Estimated by a model fitted to DFT

Calculations on a cubic TmTl(100)/tetragonal TaNi₂(110) junction with ML-r²SCAN+rVV10 yield a work of separation W_sep of 3.3 J/m^2. Calculations on a hexagonal NbSi₂(10-10)/tetragonal AlInP₂(112) [zincblende (110)] junction with ML-r²SCAN+rVV10 (remark: this method failed a lab check: work of separation) yield a work of separation W_sep of 1.7 J/m^2. Calculations on a cubic Nb₃Ge(111)/monoclinic TaSb₂(10-1) junction with ML-r²SCAN+rVV10 yield a work of separation W_sep of 2.4 J/m^2. With ML-r²SCAN+rVV10, we obtain for a cubic Nb(110)/monoclinic Ca₃WO₆(10-1) junction (remark: this method failed a lab check: work of separation) a work of separation W_sep of 2.3 J/m^2. Calculations on a cubic InTe(111)/cubic TiIr₃(110) junction with ML-r²SCAN+rVV10 yield a work of separation W_sep of 2.7 J/m^2. Calculations on a rhombohedral NdAlO₃(10-14)/cubic PrN(100) junction with ML-r²SCAN+rVV10 yield a work of separation W_sep of 1.1 J/m^2. Calculations on a hexagonal Na₃P(10-10)/cubic C(111) junction with ML-r²SCAN+rVV10 yield a work of separation W_sep of 1.1 J/m^2. Calculations on a trigonal HfTe₂(0001)/orthorhombic SrZnO₂(001) junction with ML-r²SCAN+rVV10 (remark: this method failed a lab check: work of separation) yield a work of separation W_sep of 0.5 J/m^2. Calculations on a monoclinic ZrTe₃(001)/orthorhombic TiB(101) junction with ML-r²SCAN+rVV10 yield a work of separation W_sep of 2.8 J/m^2. With ML-r²SCAN+rVV10, we obtain for a cubic TmIn₃(110)/orthorhombic RbO(011) junction (remark: this method failed a lab check: work of separation) a work of separation W_sep of 0.7 J/m^2. With ML-r²SCAN+rVV10, we obtain for a cubic NdHg(110)/rhombohedral LaCuO₃(01-12) junction a work of separation W_sep of 5.4 J/m^2. Calculations on a trigonal Ti₂O(01-11)/hexagonal BaNiO₃(10-10) junction with ML-r²SCAN+rVV10 (remark: this method failed a lab check: work of separation) yield a work of separation W_sep of 3.6 J/m^2.